Values estimated by a neural network for real and hypothetical materials:

Calculations on cubic MgO (100) contacted by cubic CoAl (110) with ML-r²SCAN+rVV10 with HSE06 band edges (remark: this method failed a lab check) yield a Schottky barrier Φn of 3.56 eV.
With ML-r²SCAN+rVV10 with HSE06 band edges, we obtain for tetragonal SnO2 (101) contacted by cubic TaC (100), coincidence cell 3 (remark: this method failed a lab check) a Schottky barrier Φn of -0.16 eV.
With ML-r²SCAN+rVV10 with HSE06 band edges, we obtain for cubic Li3Sb (111) contacted by tetragonal MoB (001) (remark: this method failed a lab check) a Schottky barrier Φn of 0.63 eV.
Calculations on cubic BAs (100) contacted by trigonal PtSe2 (0001) with ML-r²SCAN+rVV10 with HSE06 band edges (remark: this method failed a lab check) yield a Schottky barrier Φn of 1.33 eV.
Calculations on Ge2CN4 (100) [Aea2] contacted by tetragonal CoPt (001) with ML-r²SCAN+rVV10 with HSE06 band edges (remark: this method failed a lab check) yield a Schottky barrier Φn of 2.11 eV.
With ML-r²SCAN+rVV10 with HSE06 band edges, we obtain for P6222 TaGe2(10-10) on P-3m1 Li2CeN2(0001) (remark: this method failed a lab check) a Schottky barrier Φn of 0.75 eV.
Calculations on monoclinic HfSe3 (001) contacted by hexagonal Ti (10-10) with ML-r²SCAN+rVV10 with HSE06 band edges (remark: this method failed a lab check) yield a Schottky barrier Φn of -0.09 eV.
Calculations on orthorhombic Sr2Ta2O7 (010) contacted by hexagonal PdTe (10-11) with ML-r²SCAN+rVV10 with HSE06 band edges (remark: this method failed a lab check) yield a Schottky barrier Φn of 1.39 eV.
Calculations on orthorhombic RbO (011) contacted by cubic YPd3 (100) with ML-r²SCAN+rVV10 with HSE06 band edges (remark: this method failed a lab check) yield a Schottky barrier Φn of 2.44 eV.
Calculations on trigonal SiO2 (01-11) contacted by cubic Ti3AlC (100), coincidence cell 3 with ML-r²SCAN+rVV10 with HSE06 band edges (remark: this method failed a lab check) yield a Schottky barrier Φn of 2.62 eV.
With ML-r²SCAN+rVV10 with HSE06 band edges, we obtain for I4/mcm Ta2B(001) on Fd-3m Ge(100) (remark: this method failed a lab check) a Schottky barrier Φn of 0.60 eV.
With ML-r²SCAN+rVV10 with HSE06 band edges, we obtain for cubic Ge (100) contacted by cubic VH2 (110) (remark: this method failed a lab check) a Schottky barrier Φn of 0.71 eV.